Estimates, from a fitted model

# ML-estimated melting temperature T_m [K]; ML-estimated formation enthalpy [eV/atom]; ML-estimated Debye θ [K]; ML-estimated polycrystalline shear modulus [GPa]
Cs3GdCl6: 1000, -2.45, 150, 7.5
Nb5Pt: 2100, -0.26, 320, 78
Gd2.4Y1.6Bi3: 2000, -1.00, 190, 31.5
K2Sb6TeO19: 1500, -1.63, 400, 54
Ga2Pt3Se6: 1200, -0.54, 200, 24.9
Hf11Ge10 (I4/mmm): 2100, -0.75, 310, 69
Yb3V3Sn4: 1500, -0.47, 230, 39.2
SeSCl2: 270, -0.28, 140, 4.87